About these data: all values are estimated by a machine-learned model of the named method and are neither calculated nor measured. Some random noise has been added.

Result for the Cu interstitial adjacent to an extra Mo atom between lattice sites in α-Al2O3, ML-HSE06 level, pair stabilization energy (energy saved by combining two neutral defects into a neutral complex): 0.5 eV.
Q: What is the ML-r2SCAN interface segregation energy for the amorphous Al0.6Nd0.4O1.5/Si(001) interface with a single Zn interstitial (remark: an idealized interface; a learned potential made the glass)? A: about -0.70 eV.
We consider TiN(001) bonded to Ti-ended Ti3AlC2(0001) (312 MAX structure) with a sheet density of 8.2e14 Cl atoms per cm² in between (remark: not checked against measurements), for which the ML-r2SCAN relaxed work of separation (cost per unit area of detaching the film, with the impurity on the more favourable face) is 0.31 J/m².
For the segregation energy (minimum dopant energy over interface sites minus its energy within the semiconductor) of the O_i defect at the buried interface of Sc-covered Si(001) (remark: an idealized interface), ML-r2SCAN yields -3.9 eV.
Question: For the Na_i defect held at a vacancy whose nearest neighbours include one Al in Si (Fd-3m) (remark: all defects neutral), what is the stepwise interstitial binding energy in ML-HSE06? Answer: 1.8 eV.
Q: What is the ML-r2SCAN relaxed work of separation for the Cu(001)-on-SiC(11-20) (4H structure) interface carrying F at a dose of 7.5e14 cm^-2 (remark: not checked against measurements)? A: about 1.1 J/m².
The ML-r2SCAN result for the minimum segregation energy (interface minus semiconductor interior, at the most favourable site) of the Hf_i defect at the Ge(111) face beneath a layer of La5Si3 (remark: an idealized interface) is -2.55 eV.
The short answer is that the ML-HSE06 interstitial binding energy (relative to the existing neutral cluster and a distant neutral interstitial, positive if bound) for a vacancy with three Sn on neighbouring lattice sites in silicon after capturing interstitial Pd is 1.7 eV.
ML-r2SCAN+rVV10 predicts the interfacial work of separation for the Nb(110)/MgTiO3(10-14) (ilmenite structure) interface after the addition of N at 6.7 atoms per nm² (remark: this method failed a lab check: a work of adhesion's change between two substrates) to be 1.46 J/m2.
Modelling Bi substituting for Ge and As at a site normally held by Ge side by side in Ge (Fd-3m) (remark: all defects neutral) with ML-HSE06, one finds that the pairwise binding energy is about 0.50 eV.
If you need the capture energy (drop in energy on adding one neutral interstitial to the neutral cluster) for the defect in Si made by adding one Al atom in an interstitial position to the vacancy-centred Sn4V cluster, ML-HSE06 gives 2.1 eV.
According to ML-r2SCAN, the relaxed separation work (lower of the values for leaving the impurity on the film or on the substrate) for the Nb(110)/MgF2(101) (rutile structure) junction incorporating 8.5e14 atoms/cm² of F (remark: not checked against measurements) equals 0.5 J/m2.
We report the ML-r2SCAN impurity-modified work of separation for an interface holding Cr at a coverage of 0.42 ML between Pt(111) and rutile-type RuO2(110) (remark: not checked against measurements) as 1.9 J/m2.
In the case of C occupying one Si site at the Si(001) face beneath a layer of IrSn (remark: an idealized interface), the dopant segregation energy (positive if the dopant prefers the semiconductor interior to every interface site) from ML-r2SCAN is -0.11 eV.
With ML-HSE06, the defect-defect binding energy for the first-neighbour pair formed by S at a site normally held by Se and the Cr adatom in monolayer MoSe2 (remark: all defects neutral) is -0.8 eV.
Entry for Se occupying one C site in the first coordination shell of a single B interstitial in 4H-SiC: ML-HSE06 neutral-state binding energy = 0.25 eV.
The ML-r2SCAN data give the dopant segregation energy (best interface site relative to the semiconductor interior, negative if the interface is preferred) for the Au_i defect at the interface of Ge(111) with an overlayer of LaPt5 (remark: an idealized interface) as about -2.8 eV.
